Learned estimates of DFT results for known or invented materials (not simulated directly).

According to ML-r²SCAN, C and Ti on each other's sites in HfTiC2 (R-3m) (charge: 0) has a formation energy of a close antisite pair of 12.33 eV. At the ML-r²SCAN level, Rh9Ir3Ga6In2La2 (P-6m2) shows an intrinsic resistivity at 300 K of 34.8 micro-ohm cm.